Estimated by a model fitted to DFT

GaSb in F-43m, Si on Ga moving with a neighbouring V_Ga [+2], zinc-blende by ML-predicted r2SCAN -> rate-limiting migration barrier 1.89 eV
Al2O3, Sn_i(+2), θ-phase by ML-predicted HSE06 -> migration barrier 1.22 eV